Within ML-r2SCAN+rVV10, amorphous Nb90Ta10 oxide (remark: a learned potential made the glass) is found to have a formation energy E_f of -2.86 eV per atom.
Within ML-DFT (r2SCAN), a-Sc–O–N (41.5 at.% Sc, 50.9 at.% O and 7.6 at.% N) (remark: a learned potential made the glass) is found to have a predicted band gap including tail states of 3.12 eV.
Within ML-r2SCAN+rVV10, BL SrCu3Cl2(OH)6 (remark: this method failed a lab check) is found to have a reversible work of separation per unit interface area of 0.732 J/m2.
Within ML-DFT (r2SCAN), Zr2NiPdAu2In2 (P-4m2) is found to have a predicted band gap of 0.00 eV.
Si_B in Ba3BN3 (P4/mmm, tetragonal) was studied in ML-r2SCAN with HSE06 band edges (remark: further charges may be stable), where its (+1/0) defect level above the top of the valence band equals 0.33 eV.
Within ML-r2SCAN+rVV10 with HSE06 band edges, P-3m1 ZrS2(0001) on P-1 HfZrO4(001) [baddeleyite (001)] is found to have a ΔEv (film relative to the substrate) of 1.21 eV.
Within ML-DFT (r2SCAN), BeW6O12 (R-3, rhombohedral) is found to have an ε(0) of 12.5.
the junction between GaAsSb (Sb fraction 0.0625) and AlGaAs (Al fraction 0.875), pseudomorphic on AlAs0.9375Sb0.0625(001) was studied in ML-HSE06+SOC (remark: this method failed a lab check), where its ΔEv (first layer relative to the second layer) equals 0.60 eV.